Approximate values: calculated results with some random noise added.

With approximate r2SCAN+rVV10 with HSE06 band edges, the valence-band edge of GaSe above that of LaOI for a vertical LaOI/GaSe heterostructure of monolayers (remark: this method failed a lab check: barrier for holes) is about 0.54 eV.
Approximate HSE06 predicts the 3D migration barrier for Sᵢ diffusion in aluminum(III) oxide (Al₂O₃) (#167, corundum, -2 charge state) to be 2.12 eV.
The approximate HSE06 result for the pairing energy for Fermi energy at the conduction band edge (energy cost of separating the pair) of a complex of a Mg atom occupying a Ga lattice site and a Be atom occupying a Ga lattice site in gallium mononitride (GaN) is -0.4 eV.
The value we adopt for the approximate r2SCAN 3D migration barrier of Si migration by the vacancy mechanism in GaSb (F-43m, zinc-blende, on Ga's site, paired with a vacancy of Ga, charge -2) is about 2.06 eV.
According to approximate HSE06, the metastable triple donor level (3+/2+) below Ec for a complex of a Sc atom occupying a Ga lattice site and a C atom occupying a N lattice site in gallium mononitride (GaN) equals about 3.1 eV.
For a complex of a F interstitial and S on a lattice site in germanium (Ge), the pairing energy for S_Ge (q = 0) + Fᵢ (q = -1) -> (S_Ge-Fᵢ) (q = -1) (energy cost of separating the pair) expected from approximate HSE06 is 0.50 eV.
According to approximate r2SCAN, the 3D migration barrier for Sbᵢ diffusion in carbon (C) (#227, diamond-cubic, +1 charge state, unpaired electrons: 2) (remark: The final single points moved r2SCAN's barrier by +0.16 eV, so it depends on the k-points, or on which electronic state a run finds; If the spin changes on the way, to 0 unpaired electrons, the barrier in r2SCAN could be as low as 5.20 eV; If the spin changes on the way, to 0 unpaired electrons, the barrier in HSE06 could be as low as 5.27 eV) equals 6.2 eV.
The approximate HSE06 result for the acceptor level (0/-) below Ec of a complex of a Sn atom occupying a Hf lattice site and a Ba atom occupying a Hf lattice site in m-hafnium(IV) oxide (remark: the host may rearrange around Ba_Hf–Sn_Hf(0)) is about 3.8 eV.
The short answer is that the approximate HSE06 donor level (+/0) below Ec for a complex of a Ta atom occupying a Hf lattice site and a Mg atom occupying a Hf lattice site in ordered Hf₀.₅Zr₀.₅O₂ (#7, alloy in an ordered configuration) (remark: the host may rearrange around Mg_Hf–Ta_Hf(+1)) is about 4.88 eV.
The entry for Hf migration by the interstitial mechanism in GaN (P63mc, wurtzite, charge +4) (remark: In r2SCAN a form with the displaced host atom further from the guest, or the host further rearranged, lies up to 0.2 eV below the lowest compact form) records the approximate HSE06 migration barrier in the (0 0 1) plane as 1.8 eV.
